A fitted model's guesses

Calculations on MgI2 (#189) with ML-r2SCAN+rVV10 shifted to the HSE06 gap yield a V-number of 23.9.